Estimated by a model fitted to DFT

| compound | system | functional | remark | result |
|---|---|---|---|---|
| monoclinic ZrO2 | Ge-on-Zr substitution and the Re-on-Zr substitution side by side | ML-predicted HSE06 | shallow levels aren't counted | transition level below conduction band (+3/+2) 2.89 eV |
| corundum (Al2O3) | complex of substitutional Zn on the Al sublattice and interstitial Al | ML-predicted HSE06 | - | binding energy (attraction positive) for Zn_Al(-1) + Al_i(+1) → Zn_Al–Al_i(0) 1.19 eV |
| 4H-SiC | Mg-on-Si substitution next to interstitial F | ML-estimated HSE06 | - | binding energy (attraction positive) for Mg_Si(-2) + F_i(+1) → Mg_Si–F_i(-1) 2.17 eV |
| hexagonal GaN | Ba on Ga's site next to Cd on Ga's site | estimated HSE06 | shallow levels aren't counted | ε(-1/-2) above the valence band maximum 1.68 eV |